Surrogate-model predictions for real and hypothetical materials

Calculations on the (11-22) surface of SrHfTeO6 [P-31c] with ML-r²SCAN yield a γ_surf of 1.04 J/m².
With ML-r2SCAN+rVV10, we obtain for Ca₄As₂S [Fd3̄m] (at 300 K) a kL (no isotope scattering) of 4.4 W/(m K).
Calculations on the (010) surface plane of intermetallic ZnNi₂Sn₂ [Pmmn] with ML-r²SCAN yield a γ_surf of 1.11 J/m².
With ML-r2SCAN+rVV10 with HSE06 band edges, we obtain for the Ru (0001)–LaScO₃ (100) (orthorhombic perovskite type) interface a Schottky barrier to the conduction band of 2.36 eV.
Calculations on Sc₅Si₃ (0001) (P6₃/mcm) on Cr₂AlC (0001) (P6₃/mmc) with ML-r2SCAN+rVV10 (remark: this method failed a lab check) yield an interfacial work of separation of 4.06 J/m².
Calculations on the amorphous Ga₀.₆Zr₀.₄O₁.₇–1L WSe₂ interface with ML-r2SCAN with hybrid band edges (remark: a learned potential made the glass; this method failed a lab check) yield a conduction-band offset (Ga₀.₆Zr₀.₄O₁.₇ minus WSe₂) of 0.43 eV.
With ML-DD-RSH-CAM, we obtain for Ca_Cd in cadmium zinc selenide Cd₂ZnSe₃ [Imm2] (remark: further charges may be stable) a charge-state transition level (1+/0) referenced to the VBM of 0.04 eV.
Calculations on intermetallic MnPd₂Zn₃ [Ima2] with ML-r²SCAN yield a bare plasma frequency ωpl of 4.30 eV.
Calculations on Nb6Cu3Ir3Rh4 [Pmmm] with ML-r²SCAN yield a bulk modulus of 237 GPa.
Calculations on Zr–Co–B amorphous alloy (53 at.% Zr, 18 at.% Co and 29 at.% B) with ML-r²SCAN (remark: a learned potential made the glass; the modulus is about 15% above a fully relaxed glass's) yield a Young's modulus (Y) of 120 GPa.
With ML-r2SCAN with HSE06 band edges, we obtain for Ge_Ca in Ca₂Ge₇O₁₆ [P4̄b2] (remark: further charges may be stable) a charge-state transition level (1+/0) referenced to the VBM of 2.05 eV.
With ML-r2SCAN+rVV10, we obtain for amorphous Sn56Ga24Hf11Si9 oxide (remark: a learned potential made the glass) a formation energy per atom (E_form) of -2.11 eV per atom.
With ML-r²SCAN, we obtain for Y₂Zr₂Mn₃NbNi₄ [Amm2] a formation energy from the elements of -0.22 eV per atom.
With ML-r²SCAN, we obtain for intermetallic BaYPd₂Al₄ [Amm2] a modulus of elasticity in shear of 35.6 GPa.
Calculations on CoAl (111) (Pm3̄m)/MgSe₂ (100) (Pa3̄) with ML-r2SCAN+rVV10 with HSE06 band edges (remark: this method failed a lab check) yield a Schottky barrier to the conduction band of 1.66 eV.
Calculations on N₂FCl [C2/c] with ML-r2SCAN+rVV10 yield an average electron effective mass of 2.9 m₀.
With ML-r²SCAN, we obtain for CaZn(CO3)F2 [P63/m] an isotropic average of the lattice thermal conductivity tensor at room temperature without isotopic disorder (phonon Boltzmann equation, r2SCAN meta-GGA) of 1.65 W/(m K).
With ML-GGA-PBEsol, we obtain for intermetallic WCr₅Ir₆ [P2/m] a bulk resistivity at room temperature of 30.9 μΩ·cm.
With ML-r²SCAN, we obtain for Zn and Au on each other's sites in LaAuZn3 [I4mm] (charge: 0) a formation energy of a pair of neighbouring anti-site defects of 0.01 eV.
Calculations on the (101̄4) surface plane of lithium strontium iron nitride Li₃SrFeN₃ [R3̄] with ML-r²SCAN yield a γ_surf of 0.72 J/m².
Calculations on SiGe (Ge fraction 0.03125)/InAs (substrate: In₀.₈₁₂₅Ga₀.₁₈₇₅As(001)) with ML-HSE06 with spin–orbit coupling (remark: this method failed a lab check) yield a valence-band offset (Si₀.₉₆₈₇₅Ge₀.₀₃₁₂₅ minus InAs) of 0.13 eV.
Calculations on V_Ge in Ga₄GeSb₂Te [I4̄2m] (in the growth that favours it most) with ML-r2SCAN+rVV10 with HSE06 band edges (remark: further charges may be stable) yield a formation energy (EF = Eg/2) of 2.03 eV.
With ML-r2SCAN with HSE06 band edges, we obtain for the Hf₂Ni/diamond (111) interface (remark: this method failed a lab check) a Schottky barrier to the conduction band of 4.14 eV.
Calculations on amorphous hafnium magnesium lanthanum oxide (Mg/(Hf+Mg+La) = 0.15, La/(Hf+Mg+La) = 0.07) with ML-r2SCAN with HSE06's shift (remark: a learned potential made the glass; this method failed a lab check) yield an estimated Tauc gap of 5.56 eV.